Values estimated by a neural network for real and hypothetical materials (not simulated directly)

Q: What does ML-r2SCAN give for TaCu₂LiS₄ [I4̄2m, tetragonal]?
A: The effective mass of a hole (m*h) is 1.57 m_e.

Task: estimate the ML-r2SCAN+U result for Sc3O3(PO4) [R3m].
Answer: effective mass of a hole (m*h) 3.3 m_e

Task: estimate the ML-r2SCAN result for AlYCaSO₃ [P2₁/m, monoclinic].
Answer: effective mass of a hole (m*h) 1.11 m_e

Task: estimate the ML-r2SCAN+rVV10 result for BiCa₄Te₂Br [I4/mmm, tetragonal].
Answer: effective mass of a hole (m*h) 0.47 m_e

Q: What does ML-r2SCAN+rVV10 give for CsLiN₂H₄ [Pnma, orthorhombic]?
A: The effective mass of a hole (m*h) is 3.05 m_e.

Task: estimate the ML-r2SCAN result for HfRb₂O₃ [P4̄2m, tetragonal].
Answer: effective mass of a hole (m*h) 4.1 m_e

Q: What does ML-HSE06+SOC give for ZnCu2Sn2Bi2S8 [P-1]?
A: The effective mass of a hole (m*h) is 0.85 m_e.

Q: What does ML-r2SCAN give for Rb8Ga5H15 [Fd-3]?
A: The effective mass of a hole (m*h) is 13.1 m_e.

Q: What does ML-r2SCAN give for RuAgCaF₇ [P2/m, monoclinic]?
A: The effective mass of a hole (m*h) is 13.7 m_e.

Task: estimate the ML-r2SCAN+U result for VMgZn₂O₅ [Cm, monoclinic].
Answer: effective mass of a hole (m*h) 5.9 m_e

Q: What does ML-r2SCAN+rVV10 give for PtNi₂Rb₂Se₄ [Fmmm, orthorhombic]?
A: The effective mass of a hole (m*h) is 2.19 m_e.

Q: What does ML-r2SCAN give for NaScO2 [R-3m]?
A: The effective mass of a hole (m*h) is 1.89 m_e.

Task: estimate the ML-r2SCAN+rVV10 result for LiBiH₁₆C₁₀O₉ [P2₁/c, monoclinic].
Answer: effective mass of a hole (m*h) 3.21 m_e

Task: estimate the ML-r2SCAN+rVV10 result for C₇H₁₂Li₂O₁₁S [P1̄, triclinic].
Answer: effective mass of a hole (m*h) 10.7 m_e

Task: estimate the ML-r2SCAN+rVV10 result for C₂H₅Li₂BrO₆Se [Pna2₁, orthorhombic].
Answer: effective mass of a hole (m*h) 12.0 m_e

Task: estimate the ML-r2SCAN result for SrSbO₂Br [C2, monoclinic].
Answer: effective mass of a hole (m*h) 2.91 m_e